Surrogate-model predictions

## SiB₃(010) [Imma]/PbS(110) [Fm3̄m]
estimated r2SCAN+rVV10 results
work of separation: 2.21 J/m²

## Ru₂B₃(101̄1) [P6₃/mmc]/Ta(110) [Im3̄m]
estimated r2SCAN+rVV10 results
work of separation: 5.9 J/m²

## Au(100) [Fm3̄m]/Ca₂ZnN₂(001) [I4/mmm]
estimated r2SCAN+rVV10 results
remark: this method failed a lab check: work of separation
work of separation: 1.1 J/m²

## Pnma PtSi(101) on I4/mcm TlInTe2(100)
estimated r2SCAN+rVV10 results
remark: this method failed a lab check: work of separation
work of separation: 0.85 J/m²

## W₂C(010) [Pbcn]/FePd(001) [P4/mmm]
estimated r2SCAN+rVV10 results
work of separation: 5.14 J/m²

## SrTl(100) [Pm3̄m]/Cu(111) [Fm3̄m]
estimated r2SCAN+rVV10 results
work of separation: 1.97 J/m²

## Cmcm Hf3AlN(001) on I4/mmm Bi2O2Se(101)
estimated r2SCAN+rVV10 results
remark: this method failed a lab check: work of separation
work of separation: 2.68 J/m²

## CaAg(001) [Cmcm]/Nd(0001) [P6₃/mmc]
estimated r2SCAN+rVV10 results
work of separation: 1.45 J/m²

## Ca₂Nb₂O₇(110) [Fd3̄m]/SrZrN₂(101̄4) [R3̄m]
estimated r2SCAN+rVV10 results
work of separation: 1.33 J/m²

## CdS(101̄0) [P6₃mc]/CaBr₂(010) [Pnnm]
estimated r2SCAN+rVV10 results
work of separation: 0.62 J/m²

## Pm(0001) [P6₃/mmc]/Co₂MnGe(110) [Fm3̄m]
estimated r2SCAN+rVV10 results
work of separation: 3.26 J/m²

## CoSi₂(111) [Fm3̄m]/ZrSe₂(0001) [P3̄m1]
estimated r2SCAN+rVV10 results
remark: this method failed a lab check: work of separation
work of separation: 0.61 J/m²

## Pm-3m NdCd(111) on R-3 La4Ti3O12(0001)
estimated r2SCAN+rVV10 results
remark: this method failed a lab check: work of separation
work of separation: 2 J/m²

## Zr₂Se(010) [Pnnm]/MoB₂(011̄2) [R3̄m]
estimated r2SCAN+rVV10 results
work of separation: 3.51 J/m²

## CrB₄(100) [Pnnm]/SrNbO₃(010) [Pnma]
estimated r2SCAN+rVV10 results
work of separation: 3.87 J/m²

## P-3m1 HfTe2(0001) on I4/mmm WSi2(001)
estimated r2SCAN+rVV10 results
work of separation: 0.7 J/m²